A fitted model's guesses for materials that may not exist (not simulated directly):

crystal & symmetry & system & theory & remark & result \\
\hline
amorphous 46.5Al$_2$O$_3$·28.9Na$_2$O·24.6HfO$_2$ & - & - & ML-r2SCAN+rVV10 & a learned potential made the glass & density 3.9 g/cm³ \\
CdAg$_2$GeS$_4$ & Pna2$_1$, orthorhombic & - & ML-r2SCAN meta-GGA & - & hole mass 1.4 m_e \\
Sr$_{0.5}$Pb$_{0.5}$TiO$_3$/Ba$_{0.5}$Ca$_{0.5}$Hf$_{0.75}$Ge$_{0.25}$O$_3$ heterojunction on SrTiO$_3$(001) & - & - & an ML model of a dielectric-dependent hybrid+SOC & this method failed a lab check & hole barrier from the first layer into the second 1.5 eV \\
GaSb/In0.375Al0.1875Ga0.4375Sb on GaSb(110) & - & - & ML-HSE06+SOC & this method failed a lab check & electron barrier from the first layer into the second 0.1 eV \\
V$_2$O$_5$(001) covered by FeSe$_2$(001) & - & - & ML-r2SCAN+rVV10 with HSE06 band edges & - & valence offset (film less substrate) 1.9 eV \\
ordered In$_{0.1875}$Ga$_{0.75}$Al$_{0.0625}$ & P4/mmm, tetragonal & - & ML-r2SCAN meta-GGA & - & predicted band gap 0.0 eV \\
amorphous Al78Hf13Sr9 oxide & - & - & ML-r2SCAN meta-GGA & a learned potential made the glass & static dielectric constant 10 \\
BeGeP2 & I-42d & (110) surface, from the bulk band edges & ML-HSE06 hybrid DFT & - & ionization energy 5.8 eV \\